Rough figures, taken from calculations and perturbed at random

Q: What does approximate r2SCAN give for migration of interstitial manganese in SrTiO3 (I4/mcm) (tetragonal, charge +2, unpaired electrons: 3) (remark: If the spin changes on the way, to 5 unpaired electrons, the barrier in r2SCAN in the smaller cell could be as low as 1.53 eV)?
A: The energy barrier for diffusion (excluding formation) (in all three dimensions) is 2 eV.

Task: estimate the approximate r2SCAN result for interstitial Sn atoms, q = +4 in hexagonal La2O3.
Answer: migration barrier (within the (0 0 1) plane) 1.6 eV